Surrogate-model predictions (not simulated directly).

According to ML-HSE06 with spin–orbit coupling, the In0.25Al0.75As0.125P0.875/CdMgS (Cd fraction 0.125) interface on GaAs(001) (remark: this method failed a lab check) has a hole barrier from the first layer into the second of 1.76 eV.
According to ML-DFT-HSE06, ordered MgTe0.8S0.2 (space group P3m1, trigonal) has an estimated band gap of 2.48 eV.
At the ML-DFT-r2SCAN level, the (100) surface of Li7O3 (space group Pmmn) shows an adsorption energy of OOH by r2SCAN of 1.80 eV.
At the ML-r²SCAN+U level, BaMoF5 (barium molybdenum fluoride) (space group C2/c, monoclinic) shows a hole mass of 17.0 m_e.
According to ML-HSE06 with spin–orbit coupling, the InAs/CdSSe (Se fraction 0.5625) interface on GaSb(110) (remark: this method failed a lab check) has an electron barrier from the first layer into the second of 0.30 eV.
At the ML-r²SCAN+rVV10 on a learned potential's paths level, zinc vacancy hopping in ZnAl2SnAs4 (zinc aluminum tin arsenide) (space group I-42m, tetragonal) (ion charge: 2, path: the easiest) shows a migration barrier of 1.86 eV.
According to ML-r²SCAN+rVV10, Sr3B2Se6 (space group C2/c, monoclinic) has a hole mass of 1.00 m_e.
At the ML-DFT-r2SCAN level, Dy2AuAl6Si4 (dysprosium gold aluminum silicide) (space group R-3m, rhombohedral) (remark: 4f levels left out) shows an estimated band gap of 0.00 eV.
At the ML-r²SCAN+U level, the (101) surface of CaCr2O4 (space group Pmmn) (from the bulk band edges) shows an ionization energy of 5.31 eV.
At the ML-r²SCAN+rVV10 level, bilayer PdSbS (remark: this method failed a lab check) shows a work of separation of 0.504 J/m².
According to ML-DFT-r2SCAN, GdMg4TeO (space group I4mm, tetragonal) has a formation energy of -1.10 eV/atom.
According to ML-DFT-r2SCAN, Th2Si (space group P6222) has an estimated band gap of 0.00 eV.